Estimates, from a fitted model

compound | ML-estimated unit-cell parameter c [Å]
Ca₂Ni₃Se₂ (R3̄m) is 15.37
Bi₄GeS₄ (P3̄m1) is 19.98
CuPRuSi (P4/nmm) is 7.23
CoGdGe₃ (I4mm) is 10.02
Cr₃Sb (I4̄) is 6.03
F₂Sc (P6₃/mmc) is 7.49
SrTb2PdO5 (P4/mbm) is 5.77
C₂Ir (I4/mmm) is 5.78